Neither calculated nor measured, every value below is a machine-learned model's estimate of what the named method would find. Some random noise has been added.

Density functional theory with estimated r2SCAN+rVV10 puts the separation energy per unit area (after relaxation, impurity kept on the side that minimizes the energy) for the Mo(110)/CrB-type VB(101) boundary decorated with a sheet density of 5.9e14 Cl atoms per cm² (remark: this method has passed no lab check, and failed one on pairs that react) at 0.59 J/m².
Estimated r2SCAN interfacial work of separation (both surfaces relaxed, impurity retained by the one that binds it more strongly) for a film of Ca(001) on aluminium diboride-type ScB2(10-11) with a sheet density of 2.4e14 O atoms per cm² at the interface (remark: not checked against measurements): about 1.6 J/m².
For the work of separation of the Au(111)/CrB-type VB(101) boundary decorated with S at 11.8 atoms per nm² (remark: not checked against measurements), estimated r2SCAN yields 0.1 J/m².
For the relaxed work of separation (impurity left on the energetically preferred surface) for La(111) on rock salt-type HfC(001) with 7.0 atoms/nm² of O trapped beneath the film (remark: not checked against measurements), the estimated r2SCAN value is about 1.26 J/m2.
The predicted relaxed work of separation for the Cr(110)/ZnO(10-10) (wurtzite structure) stack with 3.0 atoms/nm² of Cl between the layers (remark: not checked against measurements), using estimated r2SCAN, is 0.90 J/m².
For Ca(111) on TiSi(210) (FeB structure) with B at an areal density of 2.1 nm^-2 between them (remark: not checked against measurements), we find the estimated r2SCAN work of separation (relaxed, with the impurity staying on whichever surface gives the lower energy) to be 2.1 J/m².
Estimated r2SCAN+rVV10 work of separation after relaxation for a film of TiN(001) on sinoite-type Si2N2O(110) with O at an areal density of 4.0 nm^-2 at the interface (remark: this method failed its lab check): about 1.68 J/m2.
